crystal & theory & remark & formation energy per atom (E_form) [eV/atom] \\
\hline
amorphous Bi16Sb26Ag7S51 & ML-r2SCAN+rVV10 & a learned potential made the glass & -0.17 \\
amorphous S₄₂Si₁₆Te₄₂ & ML-r2SCAN+rVV10 & a learned potential made the glass & -0.26 \\
amorphous As₁₃Ge₇Si₆₆Te₁₄ & ML-r2SCAN+rVV10 & a learned potential made the glass & 0.12 \\
amorphous C–H (94 at.% C and 6 at.% H, ρ = 3.389 g/cm³) & ML-r2SCAN+rVV10 & a learned potential made the glass & 0.56 \\
amorphous As₆Ge₂₈Se₆₀Zr₆ & ML-r2SCAN+rVV10 & a learned potential made the glass & -0.26 \\
amorphous HfLaAlOxNy (Hf:La:Al = 63:28:9, O:N = 70:30) & ML-r2SCAN+rVV10 & a learned potential made the glass & -3.06 \\
amorphous Ge₁₅Si₄₄Te₄₁ & ML-r2SCAN+rVV10 & a learned potential made the glass & 0.10 \\
amorphous Co44Al28Zr28 oxynitride with 44% N & ML-r2SCAN+rVV10 & a learned potential made the glass & -1.98 \\
amorphous Nb54Al46 oxide & ML-r2SCAN+rVV10 & a learned potential made the glass & -2.99 \\
amorphous La₀.₅₇Zr₀.₄₃O₁.₇₁₅ & ML-r2SCAN+rVV10 & a learned potential made the glass & -3.73 \\
amorphous As₁₃Se₇₇Y₁₀ & ML-r2SCAN+rVV10 & a learned potential made the glass & -0.25 \\
amorphous Ge₆Sb₁₈Se₇₆ & ML-r2SCAN+rVV10 & a learned potential made the glass & -0.07 \\
amorphous Hf₀.₇₃La₀.₁₅Al₀.₁₂O₁.₈₆₅ & ML-r2SCAN+rVV10 & a learned potential made the glass & -3.70 \\
amorphous Ge₉Se₆₄Si₁₅Te₁₂ & ML-r2SCAN+rVV10 & a learned potential made the glass & -0.21 \\
amorphous Ta₀.₆₁Nb₀.₂₂La₀.₁₇O₂.₃₃ & ML-r2SCAN+rVV10 & a learned potential made the glass & -3.13 \\
amorphous Si₀.₅₂P₀.₂₅K₀.₂₃O₁.₇₈ & ML-r2SCAN+rVV10 & a learned potential made the glass & -2.71 \\
amorphous B₀.₅Si₀.₂₅La₀.₂₅O₁.₆₂₅ & ML-r2SCAN+rVV10 & a learned potential made the glass & -3.00 \\
amorphous SiYSrOxNy (Si:Y:Sr = 82:10:8, O:N = 72:28) & ML-r2SCAN+rVV10 & a learned potential made the glass & -2.50 \\
amorphous La₀.₃₂Al₀.₂₈Bi₀.₂₃Si₀.₁₇O₁.₅₈₅ & ML-r2SCAN+rVV10 & a learned potential made the glass & -2.96 \\
amorphous Ti₀.₃₇Nb₀.₂₆Hf₀.₂Ta₀.₁₇O₂.₂₁₅ & ML-r2SCAN+rVV10 & a learned potential made the glass & -3.20 \\
amorphous As₁₅Ga₁₈Se₃₅Ti₃₂ & ML-r2SCAN+rVV10 & a learned potential made the glass & -0.69 \\
amorphous Ga75C11Si14 & ML-r2SCAN & a learned potential made the glass & 0.21 \\
amorphous Ta90Fe10 oxide & ML-r2SCAN+rVV10 & a learned potential made the glass & -2.98 \\
amorphous Si48Mg25Y18B9 oxynitride with 7% N & ML-r2SCAN+rVV10 & a learned potential made the glass & -2.97 \\
amorphous Ba₀.₅₁Ti₀.₄₉O₁.₄₉ & ML-r2SCAN+rVV10 & a learned potential made the glass & -3.34 \\
amorphous Ge₄₇S₃₂Sb₁₀Te₁₁ & ML-r2SCAN+rVV10 & a learned potential made the glass & -0.05 \\
amorphous N₁₅Nb₁₄Ni₆₃P₈ & ML-r2SCAN & a learned potential made the glass & -0.25 \\
amorphous Fe₇₆P₁₂Si₁₂ & ML-r2SCAN & a learned potential made the glass & -0.11 \\
amorphous Ti₀.₆₂Sr₀.₂₉Ta₀.₀₉O₁.₇₅₅ & ML-r2SCAN+rVV10 & a learned potential made the glass & -3.35 \\
amorphous Ga70Sn20Al6Ta4 oxide & ML-r2SCAN+rVV10 & a learned potential made the glass & -2.06 \\
amorphous Bi₄₇In₁₅Te₃₈ & ML-r2SCAN+rVV10 & a learned potential made the glass & -0.10 \\
amorphous GeHfOxNy (Ge:Hf = 97:3, O:N = 57:43) & ML-r2SCAN+rVV10 & a learned potential made the glass & -1.09 \\